{"compound": "β-AlGa0.75In0.25O3/β-Al0.75In0.5Ga0.75O3 heterostructure, pseudomorphic on β-Al0.5Ga1.5O3(010)", "method": "an ML model of a dielectric-dependent hybrid + SOC", "remark": "this method failed a lab check", "barrier height for holes going from β-AlIn0.25Ga0.75O3 to β-Al0.75In0.5Ga0.75O3 [eV]": -0.1}
{"compound": "TcCs2I2Br4", "space_group": "C2/m", "method": "ML-r2SCAN+rVV10", "m_e* [m_0]": 5}
{"compound": "Ti2BO", "space_group": "I41/amd", "method": "ML-r²SCAN", "estimated VBM–CBM gap [eV]": 0.0}
{"compound": "Ca2GeTiN4", "space_group": "I-4", "method": "ML-r²SCAN", "remark": "without LO-TO splitting", "highest Γ-point phonon frequency [cm⁻¹]": 798}
{"compound": "Na2CsO", "space_group": "Imma", "method": "ML-r2SCAN+rVV10", "E_form [eV atom⁻¹]": -1.0}
{"compound": "Al0.3125Ga0.6875As0.75Sb0.25/In0.75Ga0.25As0.0625P0.9375 on GaAs(001)", "method": "ML-HSE06 + SOC", "remark": "this method failed a lab check", "barrier height for holes going from Al0.3125Ga0.6875As0.75Sb0.25 to In0.75Ga0.25As0.0625P0.9375 [eV]": 0.6}
{"compound": "In3Ge5N2", "space_group": "P4mm", "system": "(101) surface", "method": "ML-r²SCAN", "surface energy [J m-2]": 0.6}
{"compound": "amorphous C0.58H0.42 (2.675 g/cm3)", "method": "ML-r2SCAN+rVV10", "remark": "a learned potential made the glass", "E [GPa]": 500}
{"compound": "MnCoAs2", "space_group": "Pmn21", "system": "(120) slab", "method": "ML-r²SCAN", "E_vac − E_F [eV]": 4.8}
{"compound": "1L Bi2Te3/HfSiS", "method": "ML-r2SCAN+rVV10 with HSE06 band edges", "remark": "this method failed a lab check", "n-type barrier height [eV]": -0.3}
{"compound": "UPd2Na2S4", "space_group": "C2/m", "system": "(201) slab", "method": "ML-r2SCAN+rVV10", "E_vac − E_F [eV]": 4.3}
{"compound": "Pt3Ni5", "space_group": "Immm", "system": "(123) slab", "method": "an ML model of the study of adsorption in HSE06 (starting from r2SCAN+rVV10's structures)", "O adsorption energy (HSE06) [eV]": 0.5}
{"compound": "chromium in ruthenium at 600 K", "method": "ML-r²SCAN", "grain boundary segregation free energy [eV]": -0.2}
{"compound": "AlCu2La2", "space_group": "P4/mbm", "method": "ML-r²SCAN", "Drude plasma frequency [eV]": 3.5}
{"compound": "Th3P4(100) [I-43d]/RbTmS2(0001) [R-3m] junction, lattice match 3", "method": "ML-r2SCAN+rVV10 with HSE06 band edges", "remark": "4f levels left out", "barrier height for holes going from Th3P4 to RbTmS2 [eV]": 0.1}
{"compound": "Fe62Si19W10Ta9 glass", "method": "ML-r²SCAN", "remark": "a learned potential made the glass", "density ρ [g cm⁻³]": 9.7}
{"compound": "Zn3Ge3N4", "space_group": "Pc", "method": "ML-r²SCAN", "E_form [eV atom⁻¹]": -0.2}
{"compound": "amorphous SiO2/HfO2 with an oxide layer of 50% B and 50% Hg", "method": "ML-r²SCAN", "remark": "a learned potential made the glass; this method failed a lab check; the HfO2 is largely crystalline", "V_th shift [V]": -0.68}
{"compound": "Y2O3", "space_group": "Ia-3", "system": "La on Y's site", "method": "ML-PBE0", "remark": "further charges may be stable", "(0/-) level relative to the valence band maximum [eV]": 5.8}
{"compound": "Zr6N5", "space_group": "C2/m", "system": "(10-1) slab", "method": "ML-r²SCAN", "E_vac − E_F [eV]": 2.6}
{"compound": "film of TcCa on amorphous HfO2", "method": "ML-r²SCAN", "remark": "a learned potential made the glass", "unrelaxed W_sep [J m-2]": 2.7}
{"compound": "Co2SrGe", "space_group": "P63/mmc", "system": "(10-10) slab", "method": "ML-r²SCAN", "E_vac − E_F [eV]": 3.4}
{"compound": "diantimony tritelluride", "space_group": "Pnma", "method": "ML-r2SCAN and r2SCAN+rVV10", "high-frequency dielectric constant ε_∞": 23}
{"compound": "amorphous Al0.65Sc0.35O1.17N0.22", "method": "ML-r2SCAN+rVV10", "remark": "a learned potential made the glass", "density ρ [g cm⁻³]": 3.4}
{"compound": "Bi2Zn2S3O3", "space_group": "P21", "method": "ML-r2SCAN+rVV10", "valence-band hole effective mass [m_0]": 1.3}
{"compound": "amorphous Si0.59Ge0.41O2", "method": "ML-r2SCAN+rVV10", "remark": "a learned potential made the glass", "formation energy [eV atom⁻¹]": -2.5}
{"compound": "NaTaO3/NaSb0.5Ta0.5O3 heterostructure, pseudomorphic on NaSbO3(001)", "method": "an ML model of a dielectric-dependent hybrid + SOC", "remark": "this method failed a lab check", "barrier height for holes going from NaTaO3 to NaTa0.5Sb0.5O3 [eV]": 0.4}
{"compound": "Ru8Nb3Sr2KGe5", "space_group": "P4/mmm", "method": "ML-r²SCAN", "bulk modulus B_0 [GPa]": 60}
{"compound": "MoN(10-10) [P63mc]/Te(10-10) [P3121] interface", "method": "ML-r2SCAN+rVV10", "remark": "this method failed a lab check", "separation work [J m-2]": 1.5}
{"compound": "CoYB4", "space_group": "Pbam", "method": "ML-r2SCAN, quasi-harmonic to first order", "mean linear thermal expansion coefficient at 300 K from r2SCAN [ppm/K]": 7}
{"compound": "1L BiOBr/PtTe2", "method": "ML-r2SCAN+rVV10", "unrelaxed work of adhesion [J m-2]": 0.2}
{"compound": "InSb/In0.4375Al0.5625As0.125Sb0.875 heterostructure, pseudomorphic on InP(001)", "method": "ML-HSE06 + SOC", "remark": "this method failed a lab check", "barrier height for holes going from InSb to In0.4375Al0.5625As0.125Sb0.875 [eV]": 0.5}